Calculated results with some random noise added

Calculations on As occupying one Ga site immediately neighbouring N on the As sublattice in cubic GaAs with approximate HSE06 yield a binding energy at E_F = the conduction band's bottom of 0.86 eV.
Calculations on the first-neighbour pair formed by one F atom in place of a host O atom and S on the O sublattice in m-HfO2 with approximate HSE06 (remark: F_O–S_O(+7) is lower with its parts further apart; F_O–S_O(+7) may not be converged; the host may rearrange around S_O(+6); S_O(+6) may not be converged; a level of F_O–S_O may be missing) yield an energy lowering upon pairing, F_O(+1) + S_O(+6) → F_O–S_O(+7) of -0.64 eV.